Crystal  Method  Remark  E [GPa]
amorphous Ti₀.₉₁Mg₀.₀₉Ox  ML-r2SCAN+rVV10  a learned potential made the glass  124
amorphous S₀.₇₆As₀.₂Se₀.₀₄  ML-r2SCAN+rVV10  a learned potential made the glass  11.4
amorphous Hf76K24 oxide  ML-r2SCAN+rVV10  a learned potential made the glass  102
amorphous Si₀.₅₂Zn₀.₄₈O₁.₅₂  ML-r2SCAN+rVV10  a learned potential made the glass  71